Output of a DFT surrogate for known or invented materials (not simulated directly).

Crystal	Functional	Interface dipole Δ [eV]
WN(10-10) (P-6m2)/CdBr2(0001) (P63mc) [4H polytype] junction	ML-r2SCAN+rVV10	0.2
P63/mmc NbSe2(0001) on Pmn21 Ag3AsSe4(110)	ML-r2SCAN+rVV10	0.5
ZnTe(110) (F-43m)/BaCu4S3(010) (Cmcm) junction	ML-r2SCAN+rVV10	1.2
La2O3(0001) (P-3m1)/Ba5Ta4O15(0001) (P-3m1) junction	ML-r2SCAN+rVV10	1.2